Estimates for ideal, clean interfaces

{"compound": "fcc Pt(111) deposited on antifluorite Ir2P(110)", "method": "surrogate r2SCAN+rVV10", "work of separation [J/m²]": 3.8}
{"compound": "marcasite-type CuSe2(010) deposited on orthorhombic CaTi2O4(001)", "method": "surrogate r2SCAN+rVV10", "work of separation [J/m²]": 1.5}
{"compound": "rhombohedral PdCoO2(01-12) deposited on trigonal SrGeTeO6(11-20)", "method": "surrogate r2SCAN+rVV10", "remark": "this method failed a lab check: work of separation", "work of separation [J/m²]": 1.4}
{"compound": "cubic PbSe(100) deposited on orthorhombic Sr3As4(010)", "method": "surrogate r2SCAN+rVV10", "work of separation [J/m²]": 0.7}
{"compound": "fcc Th(100) deposited on tetragonal PaAs2(001)", "method": "surrogate r2SCAN+rVV10", "work of separation [J/m²]": 2.1}
{"compound": "4H SiC(10-10) deposited on rhombohedral Ba2BiSbO6(0001)", "method": "surrogate r2SCAN+rVV10", "work of separation [J/m²]": 2.1}
{"compound": "hexagonal Re(10-11) deposited on bcc Mo(110)", "method": "surrogate r2SCAN+rVV10", "work of separation [J/m²]": 5.9}
{"compound": "K(110) on Zr-ended CaZrO3(010) (orthorhombic perovskite structure)", "method": "surrogate r2SCAN+rVV10", "remark": "this method failed a lab check: a work of adhesion's change between two substrates", "work of separation [J/m²]": 0.6}
{"compound": "bcc Cs(111) deposited on rhombohedral SrSn2As2(0001)", "method": "surrogate r2SCAN+rVV10", "work of separation [J/m²]": 0.5}
{"compound": "P-6m2 NbN(10-10) on P63/mmc ScTe(10-11)", "method": "surrogate r2SCAN+rVV10", "work of separation [J/m²]": 2.1}
{"compound": "trigonal Ti6O(0001) deposited on bcc Mo(111)", "method": "surrogate r2SCAN+rVV10", "work of separation [J/m²]": 4.8}
{"compound": "rhombohedral Al2O3(0001) deposited on trigonal Ge2Sb2Te5(0001)", "method": "surrogate r2SCAN+rVV10", "work of separation [J/m²]": 0.4}
{"compound": "orthorhombic TlAgTe(100) deposited on orthorhombic PbBr2(001)", "method": "surrogate r2SCAN+rVV10", "work of separation [J/m²]": 0.4}
{"compound": "tetragonal TiAl3(001) deposited on cubic Cs2TeBr6(100)", "method": "surrogate r2SCAN+rVV10", "remark": "this method failed a lab check: work of separation", "work of separation [J/m²]": 0.4}
{"compound": "orthorhombic CaAg(001) deposited on monoclinic Ni3Sn4(20-1)", "method": "surrogate r2SCAN+rVV10", "work of separation [J/m²]": 1.9}
{"compound": "rhombohedral Bi(01-12) deposited on cubic CeO2(111)", "method": "surrogate r2SCAN+rVV10", "remark": "this method failed a lab check: work of separation", "work of separation [J/m²]": 0.6}
{"compound": "Fd-3m HfMo2(111) on F-43m CdTe(111)B", "method": "surrogate r2SCAN+rVV10", "remark": "this method failed a lab check: work of separation", "work of separation [J/m²]": 2.6}
{"compound": "tetragonal MnAl(001) deposited on tetragonal ZnGa2Se4(100)", "method": "surrogate r2SCAN+rVV10", "remark": "this method failed a lab check: work of separation", "work of separation [J/m²]": 1.4}
{"compound": "cubic KMnF3(100) deposited on orthorhombic Sr3Sn2O7(100)", "method": "surrogate r2SCAN+rVV10", "work of separation [J/m²]": 2.1}
{"compound": "tetragonal Cu2CdGeSe4(001) deposited on zinc-blende BeTe(110)", "method": "surrogate r2SCAN+rVV10", "work of separation [J/m²]": 0.3}
{"compound": "Rh(111)/Mo2C(101) (ζ-Fe2N structure)", "method": "surrogate r2SCAN+rVV10", "remark": "this method has passed no lab check, and failed one on pairs that react", "work of separation [J/m²]": 4.5}
{"compound": "trigonal MgAl2C2(0001) deposited on zircon-type ZrSiO4(100)", "method": "surrogate r2SCAN+rVV10", "work of separation [J/m²]": 1.4}
{"compound": "I4/mcm Ta2B(001) on I4/mcm RbN3(112)", "method": "surrogate r2SCAN+rVV10", "remark": "this method failed a lab check: work of separation", "work of separation [J/m²]": 0.7}
{"compound": "413 MAX phase AlTi4N3(0001) deposited on cubic Rb2PtCl6(100)", "method": "surrogate r2SCAN+rVV10", "remark": "this method failed a lab check: work of separation", "work of separation [J/m²]": 0.9}
{"compound": "rhombohedral Y2C(0001) deposited on hexagonal MnBi(10-10)", "method": "surrogate r2SCAN+rVV10", "work of separation [J/m²]": 1.9}
{"compound": "cubic CoSi2(110) deposited on tetragonal MnIr(110)", "method": "surrogate r2SCAN+rVV10", "work of separation [J/m²]": 4.4}
{"compound": "orthorhombic ScGe(010) deposited on cubic GaP(110)", "method": "surrogate r2SCAN+rVV10", "remark": "this method failed a lab check: work of separation", "work of separation [J/m²]": 1.4}
{"compound": "tetragonal Pd4Se(001) deposited on C15 ZrW2(110)", "method": "surrogate r2SCAN+rVV10", "work of separation [J/m²]": 5.4}
{"compound": "monoclinic NbSb2(001) deposited on triclinic CaGe2O5(10-1)", "method": "surrogate r2SCAN+rVV10", "remark": "this method failed a lab check: work of separation", "work of separation [J/m²]": 2}
{"compound": "In(101)/CaTiO3(100) (orthorhombic perovskite structure)", "method": "surrogate r2SCAN+rVV10", "remark": "this method failed a lab check: a work of adhesion's change between two substrates", "work of separation [J/m²]": 0.6}
{"compound": "tetragonal MoSi2(101) deposited on tetragonal Hf5Te4(110)", "method": "surrogate r2SCAN+rVV10", "work of separation [J/m²]": 1.6}
{"compound": "Cmc21 Rb2Se3(110) on Fm-3m BaF2(111)", "method": "surrogate r2SCAN+rVV10", "work of separation [J/m²]": 0.3}